At the ML-r2SCAN meta-GGA level, oxygen in silver at 450 K shows a free energy of segregation to grain boundaries of -0.40 eV.

At the ML-r2SCAN meta-GGA level, aluminum in platinum at 450 K shows a free energy of segregation to grain boundaries of -0.04 eV.

According to ML-r2SCAN meta-GGA, niobium in molybdenum at 800 K has a free energy of segregation to grain boundaries of -0.11 eV.

At the ML-r2SCAN meta-GGA level, indium in aluminum at 850 K shows a free energy of segregation to grain boundaries of -0.49 eV.

According to ML-r2SCAN meta-GGA, zirconium in molybdenum at 800 K has a free energy of segregation to grain boundaries of -0.59 eV.

At the ML-r2SCAN meta-GGA level, tellurium in aluminum at 550 K shows a free energy of segregation to grain boundaries of -1.09 eV.

According to ML-r2SCAN meta-GGA, calcium in cobalt at 450 K has a free energy of segregation to grain boundaries of -1.51 eV.

According to ML-r2SCAN meta-GGA, Be in Cu at 650 K has a free energy of segregation to grain boundaries of -0.40 eV.

According to ML-r2SCAN meta-GGA, beryllium in nickel at 800 K has a free energy of segregation to grain boundaries of -0.38 eV.

According to ML-r2SCAN meta-GGA, antimony in gold at 900 K has a free energy of segregation to grain boundaries of -0.33 eV.

According to ML-r2SCAN meta-GGA, manganese in nickel at 600 K has a free energy of segregation to grain boundaries of -0.21 eV.

At the ML-r2SCAN meta-GGA level, chromium in ruthenium at 500 K shows a free energy of segregation to grain boundaries of -0.18 eV.

At the ML-r2SCAN meta-GGA level, iodine in nickel at 550 K shows a free energy of segregation to grain boundaries of -1.33 eV.

At the ML-r2SCAN meta-GGA level, magnesium in tungsten at 550 K shows a free energy of segregation to grain boundaries of -0.78 eV.

At the ML-r2SCAN meta-GGA level, Zr in Ti at 450 K shows a free energy of segregation to grain boundaries of -0.17 eV.

According to ML-r2SCAN meta-GGA, tin in tungsten at 450 K has a free energy of segregation to grain boundaries of -1.55 eV.